# Estimates from a network trained on simulations for possibly hypothetical materials (not first-principles results)

Sr2Pd3SnMn4 (P-4m2) | ML-r²SCAN | color coordinate L* 77.8